Estimates for ideal, clean interfaces

P63/mmc Ti2AlC(0001) on Fd-3m LuRh2(111) was studied in ML-r2SCAN+rVV10, where its work of separation equals 5.31 J/m².

ScPt$_3$(110) with a Cr(100) overlayer was studied in ML-r2SCAN+rVV10, where its work of separation equals 4.94 J/m².